Estimates for ideal, clean interfaces

estimated r2SCAN+rVV10 run on cubic PtIn2(110) on top of orthorhombic NiGe(001) finished: ideal work of separation (W_sep) = 1.89 J m-2
estimated r2SCAN+rVV10 run on orthorhombic W2C(010) on top of orthorhombic CsS(011) (remark: this method failed a lab check: work of separation) finished: ideal work of separation (W_sep) = 1.56 J m-2
estimated r2SCAN+rVV10 run on cubic Nb3Pt(110) on top of orthorhombic Gd3NbO7(100) (remark: this method failed a lab check: work of separation) finished: ideal work of separation (W_sep) = 2.7 J m-2
estimated r2SCAN+rVV10 run on Pm-3m PdCu3(111) on Pmmn RuB2(100) finished: ideal work of separation (W_sep) = 3.61 J m-2
estimated r2SCAN+rVV10 run on cubic NdHg(100) on top of rhombohedral BaSiF6(11-20) (remark: this method failed a lab check: work of separation) finished: ideal work of separation (W_sep) = 0.71 J m-2
estimated r2SCAN+rVV10 run on cubic SrF2(110) on top of monoclinic HfS3(001) finished: ideal work of separation (W_sep) = 0.26 J m-2
estimated r2SCAN+rVV10 run on orthorhombic TaB(010) on top of monoclinic SrBi2O4(100) (remark: this method failed a lab check: work of separation) finished: ideal work of separation (W_sep) = 2.05 J m-2
estimated r2SCAN+rVV10 run on interface between Co(0001) and Ga-terminated Ti2GaC(0001) (211 MAX structure) (remark: this method has passed no lab check, and failed one on pairs that react) finished: separation work = 3.87 J m-2
estimated r2SCAN+rVV10 run on tetragonal WSi2(001) on top of rhombohedral InGaZnO4(11-20) (remark: this method failed a lab check: work of separation) finished: ideal work of separation (W_sep) = 2.55 J m-2
estimated r2SCAN+rVV10 run on Pbcn W2C(010) on Pm-3m CsPbBr3(110) (remark: this method failed a lab check: work of separation) finished: ideal work of separation (W_sep) = 1.64 J m-2
estimated r2SCAN+rVV10 run on Fd-3m LuRh2(111) on Pm-3m VRh3(100) finished: ideal work of separation (W_sep) = 4.9 J m-2
estimated r2SCAN+rVV10 run on tetragonal MoO2(101) on top of monoclinic Pd5B2(100) finished: ideal work of separation (W_sep) = 2.62 J m-2
estimated r2SCAN+rVV10 run on orthorhombic ZrSi2(010) on top of orthorhombic ZrSi(111) finished: ideal work of separation (W_sep) = 2.98 J m-2
estimated r2SCAN+rVV10 run on Fm-3m Rh2P(100) on Pnma Ca2Si(001) (remark: this method failed a lab check: work of separation) finished: ideal work of separation (W_sep) = 3.42 J m-2
estimated r2SCAN+rVV10 run on hexagonal Hf(0001) on top of hexagonal SrIn2P2(0001) (remark: this method failed a lab check: work of separation) finished: ideal work of separation (W_sep) = 2.56 J m-2
estimated r2SCAN+rVV10 run on Cmcm CaTi2O4(010) on P-3m1 Ta2C(10-10) finished: ideal work of separation (W_sep) = 4.05 J m-2
estimated r2SCAN+rVV10 run on orthorhombic TiSi(210) on top of monoclinic HfZrO4(001) [ferroelectric hafnia (100)] (remark: this method failed a lab check: work of separation) finished: ideal work of separation (W_sep) = 1.9 J m-2
estimated r2SCAN+rVV10 run on rhombohedral CaCO3(10-14) on top of trigonal ZrS2(0001) finished: ideal work of separation (W_sep) = 0.32 J m-2
estimated r2SCAN+rVV10 run on I4/mcm Hf2Si(101) on I4/mcm TiSb2(101) finished: ideal work of separation (W_sep) = 2.87 J m-2
estimated r2SCAN+rVV10 run on hexagonal Ru(10-10) on top of cubic ErSb(100) finished: ideal work of separation (W_sep) = 3.08 J m-2
estimated r2SCAN+rVV10 run on Fd-3m ZnCr2O4(110) on Pnma LaRhO3(001) finished: ideal work of separation (W_sep) = 2.89 J m-2
estimated r2SCAN+rVV10 run on orthorhombic CaNb2O4(011) on top of tetragonal GeO2(101) finished: ideal work of separation (W_sep) = 2.47 J m-2
estimated r2SCAN+rVV10 run on cubic CoCr2O4(100) on top of tetragonal ZnIn2Se4(100) finished: ideal work of separation (W_sep) = 0.98 J m-2
estimated r2SCAN+rVV10 run on Pm-3m MgAu(111) on Pm-3m ScPt(110) finished: ideal work of separation (W_sep) = 2.04 J m-2